Machine-learning estimates, not calculations

Task: estimate the ML-predicted r²SCAN+rVV10 result for the Pm-3m MgAg(111)/R3m molybdenum disulfide (0001) interface (remark: this method failed a lab check: work of separation).
Answer: W_sep 0.88 J m-2

Q: What does ML-predicted r²SCAN+rVV10 give for the I4/mcm pentatantalum trisilicide (110)/Pm-3m ruthenium aluminide (110) interface?
A: The W_sep is 4.62 J m-2.

Task: estimate the ML-predicted r²SCAN+rVV10 result for the Pm-3m YbIn(111)/Pm-3m HoMg(100) interface.
Answer: W_sep 2.22 J m-2

Q: What does ML-predicted r²SCAN+rVV10 give for the P-3m1 Sb2Te(0001)/Fm-3m aluminum(110) interface?
A: The W_sep is 0.7 J m-2.

Task: estimate the ML-predicted r²SCAN+rVV10 result for the P6/mmm YCu5(10-10)/I-42d copper aluminum disulfide (101) interface (remark: this method failed a lab check: work of separation).
Answer: W_sep 1.7 J m-2

Q: What does ML-predicted r²SCAN+rVV10 give for the Pm-3m scandium trialuminide (110)/R-3m Ba2NF(01-12) interface (remark: this method failed a lab check: work of separation)?
A: The W_sep is 0.51 J m-2.

Q: What does ML-predicted r²SCAN+rVV10 give for P6322 Ni3N(0001) on Fm-3m HfB12(111)?
A: The W_sep is 5.5 J m-2.

Task: estimate the ML-predicted r²SCAN+rVV10 result for the Fm-3m yttrium phosphide (100)/Pm-3m VTc(100) interface.
Answer: W_sep 2.85 J m-2

Q: What does ML-predicted r²SCAN+rVV10 give for Pm-3m Ni3Ge(111) on Fm-3m K2S(111) (remark: this method failed a lab check: work of separation)?
A: The W_sep is 0.51 J m-2.

Task: estimate the ML-predicted r²SCAN+rVV10 result for the I4/mcm cobalt distannide (100)/P6_3/mmc Ti2AlC(0001) interface.
Answer: W_sep 3.08 J m-2

Task: estimate the ML-predicted r²SCAN+rVV10 result for the P6_3/mmc vanadium phosphide (10-10)/I4/mcm dicobalt boride (211) interface.
Answer: W_sep 3.54 J m-2

Q: What does ML-predicted r²SCAN+rVV10 give for the Fm-3m rhodium(111)/P4/mcc niobium tetratelluride (100) interface?
A: The W_sep is 1.74 J m-2.